Estimates for ideal, clean interfaces

formula; functional; remark; result
P63/mmc Ru (10-11) grown on Cmcm ScGe2 (001); surrogate r²SCAN+rVV10; -; work of separation (WoS) 4.1 J/m²
I4/mcm Ta2Ni (101) grown on I41/amd CaCrO4 (101); surrogate r²SCAN+rVV10; this method failed a lab check: work of separation; work of separation (WoS) 3 J/m²
P213 CoSi (100) grown on P4/nmm BaHCl (001); surrogate r²SCAN+rVV10; this method failed a lab check: work of separation; work of separation (WoS) 0.8 J/m²
Pm-3n Nb3Pt (111) grown on P63/mmc PdTe (0001); surrogate r²SCAN+rVV10; -; work of separation (WoS) 3.8 J/m²
P63/mmc Zn (10-10) grown on F-43m ZnS (110); surrogate r²SCAN+rVV10; this method failed a lab check: work of separation; work of separation (WoS) 0.5 J/m²
RuAl (110) bonded to TiN (110); surrogate r²SCAN+rVV10; this method has passed no lab check, and failed one on pairs that react; interfacial cleavage energy 3.7 J/m²
I4/mcm V5Si3 (101) grown on P63mc PbI2 (0001); surrogate r²SCAN+rVV10; this method failed a lab check: work of separation; work of separation (WoS) 1 J/m²
R-3m NaRhO2(0001) on R-3m B6P(0001); surrogate r²SCAN+rVV10; -; work of separation (WoS) 0.9 J/m²
P63/mmc Ti3SiC2 (0001) grown on Pnma TcP3 (100); surrogate r²SCAN+rVV10; this method failed a lab check: work of separation; work of separation (WoS) 5 J/m²
P2/c LuTaO4(010) on P63/mmc LaSeF(0001); surrogate r²SCAN+rVV10; -; work of separation (WoS) 0.8 J/m²
Ce(111) on YB-ended YB2(11−21) (aluminium diboride structure); surrogate r²SCAN+rVV10; this method has passed no lab check, and failed one on pairs that react; interfacial cleavage energy 2.7 J/m²
P63/mmc V2GaC(0001) on P63/mmc Hf(0001); surrogate r²SCAN+rVV10; -; work of separation (WoS) 4.8 J/m²